# Values estimated by a neural network for possibly hypothetical materials

Q: What does ML-r²SCAN+rVV10 give for In(101) on MoO3(100) (molybdite type) (remark: this method failed a lab check)?
A: The work of adhesion (capped at twice the metal surface energy) is 0.65 J/m^2.

Task: estimate the ML-r²SCAN+rVV10 result for Ca(111) on TaN-ended Ta2N(10−11) (ε-Fe2N structure) (remark: this method failed a lab check).
Answer: work of adhesion (capped at twice the metal surface energy) 1.10 J/m^2